Rough figures, taken from calculations and perturbed at random

[approximate HSE06] GaN, defect pair of indium substituting for gallium and indium substituting for gallium: complex binding energy (neutral pair from neutral constituents, positive means attraction) = -0.06 eV
[approximate HSE06] baddeleyite-type HfO₂, defect pair of yttrium substituting for hafnium and a lithium interstitial (remark: some electrons of Y_Hf–Li_i(-2) may be the host's own): (0/2-) CTL above the VBM = 5.78 eV
[approximate HSE06] ZrHfO₄ (Pc), defect pair of aluminum substituting for hafnium and carbon substituting for oxygen, ordered alloy phase: complex binding energy (neutral pair from neutral constituents, positive means attraction) = 3.71 eV
[approximate HSE06] AlN, defect pair of oxygen substituting for nitrogen and oxygen substituting for nitrogen: complex binding energy (O_{N}⁺ + O_{N}⁺ -> (O_{N}–O_{N})²⁺, positive means attraction) = 0.36 eV
[approximate HSE06] 4H-SiC (P6₃mc), defect pair of boron substituting for carbon and vanadium substituting for silicon: acceptor ionization energy (0/-) = 1.94 eV
[approximate HSE06] sapphire (Al₂O₃), defect pair of hafnium substituting for aluminum and hafnium substituting for aluminum: (+/0) CTL above the VBM = 6.31 eV
[approximate HSE06] GaAs, defect pair of nitrogen substituting for arsenic and nitrogen substituting for arsenic: complex binding energy (Fermi energy at the conduction band edge, positive means attraction) = -0.2 eV
[approximate HSE06] beta-Ga₂O₃ (C2/m), defect pair of aluminum substituting for gallium and zirconium substituting for gallium: complex binding energy (neutral pair from neutral constituents, positive means attraction) = -0.34 eV